Machine-learning estimates, not calculations

{"formula": "baddeleyite-type HfO2", "case": "La–P defect pair (La_Hf–P_Hf)", "xc": "surrogate HSE06", "binding energy (positive if they attract) (La_Hf(0) + P_Hf(+1) → La_Hf–P_Hf(+1)) [eV]": 1}